A fitted model's guesses for real and hypothetical materials (not calculations):

Sr3Se2O6Br2 [C2, No. 5] by ML-r2SCAN → bulk modulus 35 GPa
Ni8Ta5Sc15Ge4 [I4/mcm, No. 140] by ML-PBEsol → bulk modulus 113 GPa